{"compound": "ZrRh6Ga5", "space_group": "Cmmm", "method": "ML-r2SCAN", "plasma frequency [eV]": 3.88}
{"compound": "amorphous Si0.66Y0.34O1.569N0.174", "method": "an ML model of a learned potential", "density [g/cm³]": 3.39}
{"compound": "Sc8SiGeTe8", "space_group": "C2/m", "method": "ML-r2SCAN", "estimated band gap [eV]": 0.00}
{"compound": "Ag(001)/LiCl(110)", "method": "ML-r²SCAN+rVV10", "remark": "this method failed a lab check", "work of separation [J/m²]": 0.46}
{"compound": "Si22H15Br2O6P", "space_group": "Pca2_1", "method": "ML-HSE06", "estimated band gap [eV]": 3.08}
{"compound": "amorphous (Al2O3)0.519(B2O3)0.317(Na2O)0.087(TiO2)0.077", "method": "ML-r2SCAN", "remark": "a learned potential made the glass", "static dielectric constant": 6.65}
{"compound": "Pd8Zr33N30", "space_group": "R32", "method": "ML-r2SCAN", "bulk modulus [GPa]": 225}
{"compound": "YCo2Ge", "space_group": "I4/mmm", "method": "ML-r2SCAN", "estimated band gap [eV]": 0.00}
{"compound": "La2W2O9", "space_group": "P-1", "system": "B interstitial", "method": "an ML model of the study of a defect (r²SCAN, against HSE06's band edges, with one trapped carrier's self-interaction removed)", "remark": "further charges may be stable", "defect's formation energy in mid-gap, under the growth that favours it [eV]": -1.60}
{"compound": "Ba0.5Sr0.5ZrO3/SrZr0.25Sn0.75O3 on AgNbO3(001)", "method": "an ML model of a dielectric-dependent hybrid with spin–orbit coupling", "remark": "this method failed a lab check", "electron barrier from the first layer into the second [eV]": -0.07}
{"compound": "FrAlAsH", "space_group": "P6_3mc", "method": "ML-r2SCAN", "hole mass [m_e]": 1.13}
{"compound": "ZrNi3 on Si(111), with segregated W", "method": "ML-r2SCAN", "interface energy [J/m²]": 0.28}
{"compound": "GaAs/Ge0.96875Sn0.03125 heterostructure, coherently strained to (001)-oriented AlAs0.9375P0.0625", "method": "ML-HSE06 with spin–orbit coupling", "remark": "this method failed a lab check", "electron barrier from the first layer into the second [eV]": -0.04}
{"compound": "ScNbSnC", "space_group": "P63mc", "method": "ML-r2SCAN", "estimated band gap [eV]": 0.00}
{"compound": "PrAg2P2", "space_group": "I4/mmm", "system": "(101) surface", "method": "ML-r2SCAN", "surface energy [J/m2]": 0.79}
{"compound": "Zr4Sc6Fe15Ge20", "space_group": "P-6m2", "method": "ML-r2SCAN", "estimated band gap [eV]": 0.00}
{"compound": "NaNiCo3O8", "space_group": "C2/m", "method": "ML-r²SCAN+U+rVV10", "mean electron mass [m_e]": 5.7}
{"compound": "stack of two TiBr4 monolayers", "method": "ML-r²SCAN+rVV10", "remark": "this method failed a lab check", "work of separation [J/m²]": 0.177}
{"compound": "La4SnO8", "space_group": "C2/m", "method": "ML-HSE06", "estimated band gap [eV]": 4.55}
{"compound": "amorphous Si0.73Ti0.19Mg0.08O1.373N0.365", "method": "ML-r2SCAN", "remark": "a learned potential made the glass", "estimated gap with tail states [eV]": 2.17}
{"compound": "RaLa2MgO5", "space_group": "Immm", "method": "ML-r2SCAN", "remark": "without LO-TO splitting", "top optical phonon [cm-1]": 667}
{"compound": "YIn2Se4", "space_group": "R-3m", "system": "(0001) surface", "method": "ML-rev-vdW-DF2", "work function [eV]": 4.31}
{"compound": "Pm2Mg3OsCu4", "space_group": "P-4m2", "system": "Mg and Os on each other's sites, charge: 0", "method": "ML-r2SCAN", "energy to exchange two nearby atoms [eV]": 0.43}
{"compound": "Ca2Mg2TcN5", "space_group": "I4", "method": "ML-r2SCAN", "hole mass [m_e]": 2.48}